Predictions of a model fitted to DFT for real and hypothetical materials (not calculations):

amorphous SiO2/HfO2 with an oxide layer of 75% Po and 25% Zr | ML-DFT (r2SCAN) (remark: a learned potential made the glass; this method failed a lab check; the HfO2 is largely crystalline) | Vt shift -0.78 V
stack with a mixed oxide of cerium (75%) and scandium (25%) between amorphous SiO2 and amorphous HfO2 | ML-DFT (r2SCAN) (remark: a learned potential made the glass; this method failed a lab check; the HfO2 is largely crystalline) | Vt shift -0.44 V
a-SiO2/(B,La)Ox/a-HfO2 (interlayer with B:La = 50:50 and 10.9×10¹⁴ cations cm⁻²) | ML-DFT (r2SCAN) (remark: a learned potential made the glass; this method failed a lab check; the HfO2 is largely crystalline) | Vt shift -0.47 V
a-SiO2/(Be,Ho)Ox/a-HfO2 (interlayer with Be:Ho = 50:50 and 10.9×10¹⁴ cations cm⁻²) | ML-DFT (r2SCAN) (remark: a learned potential made the glass; this method failed a lab check; the HfO2 is largely crystalline) | Vt shift -0.18 V
amorphous SiO2–HfO2 dielectric stack whose boron oxide interlayer contains 3.6×10¹⁴ cations per square centimetre | ML-DFT (r2SCAN) (remark: a learned potential made the glass; this method failed a lab check; the HfO2 is largely crystalline) | Vt shift -0.14 V
amorphous SiO2–HfO2 dielectric stack whose titanium oxide interlayer contains 3.6×10¹⁴ cations per square centimetre | ML-DFT (r2SCAN) (remark: a learned potential made the glass; this method failed a lab check; the HfO2 is largely crystalline) | Vt shift -0.09 V
stack with a mixed oxide of protactinium (75%) and yttrium (25%) between amorphous SiO2 and amorphous HfO2 | ML-DFT (r2SCAN) (remark: a learned potential made the glass; this method failed a lab check; the HfO2 is largely crystalline) | Vt shift -0.18 V
a-SiO2/(Sc,Tl)Ox/a-HfO2 (interlayer with Sc:Tl = 50:50 and 10.9×10¹⁴ cations cm⁻²) | ML-DFT (r2SCAN) (remark: a learned potential made the glass; this method failed a lab check; the HfO2 is largely crystalline) | Vt shift -0.71 V
a-SiO2/(Lu,Cs)Ox/a-HfO2 (interlayer with Lu:Cs = 50:50 and 3.6×10¹⁴ cations cm⁻²) | ML-DFT (r2SCAN) (remark: a learned potential made the glass; this method failed a lab check; the HfO2 is largely crystalline) | Vt shift -1.09 V
amorphous SiO2/HfO2 with an oxide layer of 75% V and 25% Bi | ML-DFT (r2SCAN) (remark: a learned potential made the glass; this method failed a lab check; the HfO2 is largely crystalline) | Vt shift -0.37 V
stack with a mixed oxide of niobium (75%) and titanium (25%) between amorphous SiO2 and amorphous HfO2 | ML-DFT (r2SCAN) (remark: a learned potential made the glass; this method failed a lab check; the HfO2 is largely crystalline) | Vt shift -0.20 V
amorphous SiO2/HfO2 with an oxide layer of 50% Al and 50% U, at 3.6×10¹⁴ cations/cm² | ML-DFT (r2SCAN) (remark: a learned potential made the glass; this method failed a lab check; the HfO2 is largely crystalline) | Vt shift -0.01 V
amorphous SiO2/HfO2 with an oxide layer of 75% Ti and 25% Na | ML-DFT (r2SCAN) (remark: a learned potential made the glass; this method failed a lab check; the HfO2 is largely crystalline) | Vt shift -0.60 V
stack with a mixed oxide of sulfur (75%) and thorium (25%) between amorphous SiO2 and amorphous HfO2 | ML-DFT (r2SCAN) (remark: a learned potential made the glass; this method failed a lab check; the HfO2 is largely crystalline) | Vt shift -0.69 V
stack with a mixed oxide of terbium (75%) and beryllium (25%) between amorphous SiO2 and amorphous HfO2 | ML-DFT (r2SCAN) (remark: a learned potential made the glass; this method failed a lab check; the HfO2 is largely crystalline) | Vt shift -0.33 V
stack with a mixed oxide of cerium (75%) and strontium (25%) between amorphous SiO2 and amorphous HfO2 | ML-DFT (r2SCAN) (remark: a learned potential made the glass; this method failed a lab check; the HfO2 is largely crystalline) | Vt shift -0.59 V
amorphous SiO2/HfO2 with an oxide layer of 75% Sc and 25% U | ML-DFT (r2SCAN) (remark: a learned potential made the glass; this method failed a lab check; the HfO2 is largely crystalline) | Vt shift -0.14 V
stack with a mixed oxide of indium (50%) and thulium (50%) between amorphous SiO2 and amorphous HfO2 | ML-DFT (r2SCAN) (remark: a learned potential made the glass; this method failed a lab check; the HfO2 is largely crystalline) | Vt shift -0.17 V
stack with a mixed oxide of europium (50%) and tungsten (50%) between amorphous SiO2 and amorphous HfO2 | ML-DFT (r2SCAN) (remark: a learned potential made the glass; this method failed a lab check; the HfO2 is largely crystalline) | Vt shift -0.29 V
stack with a mixed oxide of indium (75%) and cesium (25%) between amorphous SiO2 and amorphous HfO2 | ML-DFT (r2SCAN) (remark: a learned potential made the glass; this method failed a lab check; the HfO2 is largely crystalline) | Vt shift -0.74 V
stack with a mixed oxide of beryllium (75%) and terbium (25%) between amorphous SiO2 and amorphous HfO2 | ML-DFT (r2SCAN) (remark: a learned potential made the glass; this method failed a lab check; the HfO2 is largely crystalline) | Vt shift -0.09 V
stack with a mixed oxide of bismuth (50%) and rubidium (50%) between amorphous SiO2 and amorphous HfO2 | ML-DFT (r2SCAN) (remark: a learned potential made the glass; this method failed a lab check; the HfO2 is largely crystalline) | Vt shift -1.47 V
stack with a mixed oxide of boron (50%) and tantalum (50%) between amorphous SiO2 and amorphous HfO2 | ML-DFT (r2SCAN) (remark: a learned potential made the glass; this method failed a lab check; the HfO2 is largely crystalline) | Vt shift -0.22 V
stack with a mixed oxide of ytterbium (75%) and vanadium (25%) between amorphous SiO2 and amorphous HfO2 | ML-DFT (r2SCAN) (remark: a learned potential made the glass; this method failed a lab check; the HfO2 is largely crystalline) | Vt shift -0.16 V
stack with a mixed oxide of barium (75%) and protactinium (25%) between amorphous SiO2 and amorphous HfO2 | ML-DFT (r2SCAN) (remark: a learned potential made the glass; this method failed a lab check; the HfO2 is largely crystalline) | Vt shift -1.04 V
a-SiO2/(Ba,La)Ox/a-HfO2 (interlayer with Ba:La = 50:50 and 3.6×10¹⁴ cations cm⁻²) | ML-DFT (r2SCAN) (remark: a learned potential made the glass; this method failed a lab check; the HfO2 is largely crystalline) | Vt shift -1.06 V
amorphous SiO2/HfO2 with an oxide layer of 50% Al and 50% Sm | ML-DFT (r2SCAN) (remark: a learned potential made the glass; this method failed a lab check; the HfO2 is largely crystalline) | Vt shift -0.25 V
stack with a mixed oxide of tin (75%) and indium (25%) between amorphous SiO2 and amorphous HfO2 | ML-DFT (r2SCAN) (remark: a learned potential made the glass; this method failed a lab check; the HfO2 is largely crystalline) | Vt shift -0.04 V
stack with a mixed oxide of tungsten (75%) and dysprosium (25%) between amorphous SiO2 and amorphous HfO2 | ML-DFT (r2SCAN) (remark: a learned potential made the glass; this method failed a lab check; the HfO2 is largely crystalline) | Vt shift -0.20 V
stack with a mixed oxide of holmium (75%) and thallium (25%) between amorphous SiO2 and amorphous HfO2 | ML-DFT (r2SCAN) (remark: a learned potential made the glass; this method failed a lab check; the HfO2 is largely crystalline) | Vt shift -0.56 V
amorphous SiO2–HfO2 dielectric stack whose tellurium oxide interlayer contains 3.6×10¹⁴ cations per square centimetre | ML-DFT (r2SCAN) (remark: a learned potential made the glass; this method failed a lab check; the HfO2 is largely crystalline) | Vt shift -0.91 V
stack with a mixed oxide of rubidium (75%) and lithium (25%) between amorphous SiO2 and amorphous HfO2 | ML-DFT (r2SCAN) (remark: a learned potential made the glass; this method failed a lab check; the HfO2 is largely crystalline) | Vt shift -1.98 V